Predictions of a model fitted to DFT for known or invented materials:

Ir alloyed with Nb (T = 400 K) was studied in ML-DFT (r2SCAN), where its free energy of segregation to grain boundaries equals -0.37 eV.

Y3ScTi4O14 (C2) (at T = 300 K) was studied in ML-DFT (r2SCAN), where its isotopically pure lattice thermal conductivity equals 2.13 W/(m K).

La3PdIn (Pm-3m) was studied in ML-DFT (r2SCAN), where its formation energy equals -0.55 eV/atom.

Within ML-DFT (r2SCAN), Zr2Nb3In (P4/mmm) is found to have a shear modulus of 37.4 GPa.

Within ML-HSE06 + SOC, In0.5625Ga0.4375As/AlAs0.125Sb0.875 grown on InP(001) (remark: this method failed a lab check) is found to have an electron barrier from the first layer into the second of 0.90 eV.

the (10-2) SrGa(NaAsO4)(AsO4)·2H2O surface (P21) was studied in ML-r²SCAN+rVV10, where its ionization energy equals 6.82 eV.

hexagonal MoN (10-10) grown on monoclinic La2SiO5 (10-1) was studied in ML-r²SCAN+rVV10 (remark: this method failed a lab check), where its work of separation equals 1.53 J/m².

Ca3Hf deposited on a-HfO2 was studied in ML-DFT (r2SCAN) (remark: a learned potential made the glass; this method failed a lab check), where its effective work function equals 3.25 eV.